Estimated by a model fitted to DFT

Formula, Case, Functional, Migration barrier [eV]
diamond-cubic C, "Ni hopping between interstitial positions, +1 charge state", ML-HSE06, 0.54